formula & functional & remark & result \\
\hline
interface of β-Al0.75In0.5Ga0.75O3 with β-Al0.5Ga1.5O3, coherently strained to (010)-oriented β-Al1.25Ga0.75O3 & an ML model of a dielectric-dependent hybrid+SOC & this method failed a lab check & electron barrier from the first layer into the second 0.69 eV \\
Os (0001)/1L-HfS2 & ML-r²SCAN+rVV10 with HSE06 band edges & this method failed a lab check & electron barrier 0.44 eV \\